Estimates, from a fitted model

Columns: ML-estimated fundamental gap [eV]; ML-estimated atomic volume [Å^3]
K2Rb2CoAs2O6: 2.9 18.72
Hf0.6Ti0.4Se2 (space group P-3m1): 0.38 23.5
Y(AgS)3: 1.8 20.9
AgHo2S3: 2.3 22.1
InAs0.9Ge0.1 (space group F-43m): 0.42 27.8
AlGeS: 1.7 21.9
Cs2Zn2Cl6: 6.4 30.5
Sr8Ti3Al2IrO15: 1.3 13.46
MnAl1.25In0.75Te4: 1.7 32.1
Al0.52In0.48N: 2.9 12.54
Li0.95Na0.05B3O5: 7.6 9.12
Gd3TaTe7: 0.31 29.2
ScBiSSe2: 0.57 25.1
TaTl2AgO4: 2.8 18.04
Rb3Cr2P3S12: 1.6 25.5
Sr2NiSeO6: 3.6 11.95
MgAg2SnSe4: 1.5 26.7
Bi0.19Sb1.81Te3: 0.22 32.1
Cs2TiAg2Te4: 1.5 35.0
Ge0.02Sn0.98S: 1.1 24.4
LaOScS2: 2.8 19.26
Sn2Sb2Te2Se3: 0.60 29.0
PSeBr: 2.4 27.8
Zr1.07Sn0.93S4: 1.8 22.9